Formula; Functional; Remark; Young's modulus [GPa]
melt-quenched amorphous Zr0.54Y0.46OxNy (N/(N+O) = 0.11); ML-r2SCAN+rVV10; a learned potential made the glass; 127